Estimated by a model fitted to DFT

ML-estimated r2SCAN+rVV10 predicts that Rb2PtCl6(110) [Fm-3m] on top of HfGeTe4(010) [Cmc2_1] has a W_sep of 0.14 J/m². ML-estimated r2SCAN+rVV10 predicts that Dy(0001) [P6_3/mmc] on top of Hf(0001) [P6_3/mmc] has a W_sep of 2.98 J/m². ML-estimated r2SCAN+rVV10 predicts that Al(111) [Fm-3m] on top of NbAs2(20-1) [C2/m] has a W_sep of 1.8 J/m². ML-estimated r2SCAN+rVV10 predicts that Pm-3m SrHg(110) on Fm-3m Rb2S(111) (remark: this method failed a lab check: work of separation) has a W_sep of 0.34 J/m². ML-estimated r2SCAN+rVV10 predicts that MoO2(101) [P4_2/mnm] on top of Cr2AlC(0001) [P6_3/mmc] has a W_sep of 3.61 J/m². ML-estimated r2SCAN+rVV10 predicts that AcCl3(10-10) [P6_3/m] on top of RbTmO2(10-14) [R-3m] has a W_sep of 0.59 J/m². ML-estimated r2SCAN+rVV10 gives MoO3(100) [Pnma] on top of SnS2(0001) [P-3m1] a W_sep of 0.15 J/m². ML-estimated r2SCAN+rVV10 gives Ir3Si4(100) [Pnma] on top of IrGe(001) [Pnma] a W_sep of 4.04 J/m². ML-estimated r2SCAN+rVV10 gives Pm-3m KZnF3(100) on F-43m InAs(100) a W_sep of 0.73 J/m². ML-estimated r2SCAN+rVV10 gives HfW2(111) [Fd-3m] on top of CaZn2P2(0001) [P-3m1] (remark: this method failed a lab check: work of separation) a W_sep of 3.02 J/m². ML-estimated r2SCAN+rVV10 gives Sn(101) [I4_1/amd] on top of SrGa2Te4(010) [Cccm] (remark: this method failed a lab check: work of separation) a W_sep of 0.46 J/m². ML-estimated r2SCAN+rVV10 gives Bi2GeTe4(0001) [R-3m] on top of Ca4P2O(101) [I4/mmm] a W_sep of 0.64 J/m².